Surrogate-model predictions for real and hypothetical materials.

an ML model of the study of a defect (r2SCAN+rVV10, against HSE06's band edges) run on Bi3SbSe6 (space group P21/m, No. 11), vacant Se site (remark: further charges may be stable) finished: mid-gap defect formation energy in the most favourable chemical-potential limit = 0.6 eV